Surrogate-model predictions

Formula  Theory  Remark  Interfacial work of separation [J m-2]
Pm-3m TiIr3(100) on R3m MoS2(0001)  estimated r2SCAN+rVV10  this method failed a lab check: work of separation  2.1
Tl2PtCl6 (111) on a Ba2HfS4 (001) substrate  estimated r2SCAN+rVV10  -  0.4